Machine-learning estimates, not calculations

{"formula": "zinc monoxide (ZnO)", "case": "F-F pair (F_i–F_i)", "xc": "ML-predicted HSE", "pair binding energy ((F_i–F_i) (q = -1) formed from F_i (q = -1) + F_i (q = 0), positive = bound) [eV]": 0.88}
{"formula": "monoclinic gallium sesquioxide", "case": "Ni-F pair (Ni_i–F_O)", "xc": "surrogate HSE", "pair binding energy ((F_O–Ni_i) (q = +2) formed from F_O (q = +1) + Ni_i (q = +1), positive = bound) [eV]": -0.44}
{"formula": "monoclinic HfO2", "sg": "P21/c", "case": "vacancy of O next to interstitial Cr", "xc": "ML-estimated HSE", "pair binding energy (neutral pair from neutral constituents, positive = bound) [eV]": 1.4}
{"formula": "cubic diamond (carbon)", "case": "Li-P pair (Li_i–P_C)", "xc": "estimated HSE", "pair binding energy (neutral pair from neutral constituents, positive = bound) [eV]": 2.61}